Pt3PbO8 in R-3m, temperature: 300
functional: ML-r²SCAN
mean lattice thermal conductivity with one isotope of each element at 300 K by the Boltzmann equation in r2SCAN: 41 W/(m K)

Li2B2TeSe3 in C2, B on Li's site
functional: ML-HSE06
remark: further charges may be stable
transition level above valence band (+1/0): 1.38 eV

NaCaBr3 in Pnma, (001) surface
functional: ML-r²SCAN
ionization potential: 7.30 eV

NaTl2InHgPbCl10 in P-1, triclinic
functional: ML-HSE06
estimated band gap: 3.42 eV